Output of a DFT surrogate for materials that may not exist.

Compound; Functional; Remark; Estimated Tauc gap energy E_T [eV]
amorphous Hf64Nb36 oxide; ML-r2SCAN with HSE06's shift; "a learned potential made the glass; this method failed a lab check"; 4.33
amorphous Te0.38Hf0.33Ti0.29O2; ML-r2SCAN with HSE06's shift; "a learned potential made the glass; this method failed a lab check"; 3.84
amorphous Ge11Sb7Se57Te25; ML-r2SCAN with HSE06's shift; "a learned potential made the glass; this method failed a lab check"; 1.08
amorphous Te0.67Sr0.33O1.67; ML-r2SCAN with HSE06's shift; "a learned potential made the glass; this method failed a lab check"; 3.80